Machine-learning estimates

ML-r2SCAN+rVV10 gives a-W-Y-O (cation ratio W:Y = 79:21) (remark: a learned potential made the glass) a density of 5.52 g cm⁻³.
ML-r²SCAN predicts that a-B-Zr-W (39 at.% Zr and 13 at.% W, balance B) (remark: a learned potential made the glass) has a density of 7.79 g cm⁻³.
ML-r2SCAN+rVV10 gives amorphous La36Hf33Mg31 oxide (remark: a learned potential made the glass) a density of 6.69 g cm⁻³.
ML-r2SCAN+rVV10 gives a-As-Ge-Te (33 at.% Ge and 26 at.% Te, balance As) (remark: a learned potential made the glass) a density of 5.21 g cm⁻³.
ML-r2SCAN+rVV10 gives amorphous Ni64Te36 oxide (remark: a learned potential made the glass) a density of 5.52 g cm⁻³.
ML-r2SCAN+rVV10 predicts that amorphous zirconium aluminum hafnium oxide (Zr₀.₇₅Al₀.₁₉Hf₀.₀₆O₁.₉₀₅) (remark: a learned potential made the glass) has a density of 5.44 g cm⁻³.
ML-r²SCAN predicts that a-Si-B-Ta (17 at.% B and 16 at.% Ta, balance Si) (remark: a learned potential made the glass) has a density of 6.21 g cm⁻³.
ML-r2SCAN+rVV10 predicts that amorphous niobium titanium magnesium strontium oxide (Nb₀.₄₂Ti₀.₂₉Mg₀.₂₁Sr₀.₀₈O₁.₉₂) (remark: a learned potential made the glass) has a density of 4.29 g cm⁻³.
ML-r2SCAN+rVV10 predicts that amorphous Se72Al22B6 oxynitride with 76% N (remark: a learned potential made the glass) has a density of 3.85 g cm⁻³.
ML-r2SCAN+rVV10 predicts that amorphous N94Sr6 oxynitride with 15% N (remark: a learned potential made the glass) has a density of 3.33 g cm⁻³.
ML-r2SCAN+rVV10 predicts that amorphous Sn82Nb18 oxynitride with 26% N (remark: a learned potential made the glass) has a density of 6.22 g cm⁻³.
ML-r2SCAN+rVV10 predicts that a-Mg-Zn-Sn-O (cation ratio Mg:Zn:Sn = 86:10:4) (remark: a learned potential made the glass) has a density of 3.45 g cm⁻³.
ML-r²SCAN predicts that amorphous Fe-Y alloy (21 at.% Y, balance Fe) (remark: a learned potential made the glass) has a density of 6.53 g cm⁻³.
ML-r2SCAN+rVV10 gives amorphous magnesium boron oxide (B/(Mg+B) = 0.26) (remark: a learned potential made the glass) a density of 2.80 g cm⁻³.
ML-r2SCAN+rVV10 gives a-B₁₇.₉Mg₁₄.₅Si₁₀.₂O₄₈.₁N₉.₂ (remark: a learned potential made the glass) a density of 2.48 g cm⁻³.
ML-r²SCAN predicts that amorphous Ta-Hf alloy (35 at.% Hf, balance Ta) (remark: a learned potential made the glass) has a density of 15.03 g cm⁻³.